Estimates, from a fitted model

Columns: ML-estimated energy gap [eV]; ML-estimated compression modulus [GPa]; ML-estimated melting temperature [K]
tetragonal Ba2ZrIrO6 (#87), 0.93 171 2300
Li2Y2GeTe6, 0.80 29.6 1100
Cu2.03Zn1.04Ge0.66Si0.31S0.1Se3.9, 1.53 69 1200
Al0.62Ga0.38N, 4.79 204 2300
Ba2TbInSe5, 2.26 43.8 1500
NiC2(ON)2, 3.43 37.9 870
orthorhombic Mn0.59Zn0.41SiN2 (#33), 3.66 194 1900
Au3BTeSe9, 0.98 25.8 740
Ba0.17Sr1.83ZnWO6, 3.65 140 1900
YTlS2, 2.08 48.5 1600
Be0.92Mg0.08S, 4.37 98 2100
Sr0.5Ge0.5Se, 1.51 38.7 1200
CsIn0.3Ga0.7Te2, 1.76 15.0 990
AlVTe1.8Re0.2O8, 2.58 49.0 1200
Rb2PtI5.2Br0.8, 1.27 14.7 720
NaCsZnS2, 3.72 28.8 1200
MgTi2(VO5)2, 2.56 108 1600
Te0.91Se0.09, 0.45 20.5 660
cubic Hg0.9Zn0.1Se (#216), 0.45 55 1000
Zn2Fe2Re4O19, 2.38 63 1200
TlIn0.46Ga0.54Se2, 1.54 26.8 1000
CaIn4Co3Bi2S13, 1.13 55 1200
PrZn4Al3O10, 4.20 144 1800
Li0.5Zn0.08Sn1.5Ga0.92N3, 2.06 132 1600